Surrogate-model predictions for possibly hypothetical materials (not first-principles results)

formula; symmetry; theory; remark; result
Ca2Y2MgB10Pd3Pt5; P-4m2; ML-r2SCAN meta-GGA; -; Drude plasma frequency 3.19 eV
SrH2(100) (Pnma) grown on CuGaS2(103) (I-42d); -; ML-r²SCAN+rVV10; this method failed a lab check; ideal work of separation 1.38 J/m^2